ML-r2SCAN+rVV10 with HSE06 band edges predicts that P63/mmc Na3P(0001) on Fm-3m MgO(100), fit 2 has a valence band offset of Na₃P with respect to MgO of 3.08 eV.
ML-r2SCAN+rVV10 with HSE06 band edges predicts that zircon-type HfSiO₄(110) with a monoclinic Y₂GeO₅(201̄) overlayer has a valence band offset of Y₂GeO₅ with respect to HfSiO₄ of 0.87 eV.
ML-r2SCAN+rVV10 with HSE06 band edges gives I-42d ZnSiAs2(100) on I-4 ZnIn2Te4(100) a valence band offset of ZnSiAs₂ with respect to ZnIn₂Te₄ of 0.10 eV.
ML-r2SCAN+rVV10 with HSE06 band edges predicts that monoclinic Ag₂SiS₃(001) with an orthorhombic Si₂N₂O(100) overlayer has a valence band offset of Si₂N₂O with respect to Ag₂SiS₃ of -2.10 eV.
ML-r2SCAN+rVV10 with HSE06 band edges gives orthorhombic BaSi₂O₅(100) with a rhombohedral BaGeF₆(011̄2) overlayer a valence band offset of BaGeF₆ with respect to BaSi₂O₅ of -3.40 eV.
ML-r2SCAN+rVV10 with HSE06 band edges gives cubic Sc₄C₃(100) with a cubic PbTe(100) overlayer a valence band offset of PbTe with respect to Sc₄C₃ of -0.78 eV.
ML-r2SCAN+rVV10 with HSE06 band edges gives perovskite LaRhO₃(100) with a tetragonal BaO₂(001) overlayer a valence band offset of BaO₂ with respect to LaRhO₃ of -0.93 eV.
ML-r2SCAN+rVV10 with HSE06 band edges gives orthorhombic Li₂PdO₂(001) with a cubic CaO(100) overlayer a valence band offset of CaO with respect to Li₂PdO₂ of -0.50 eV.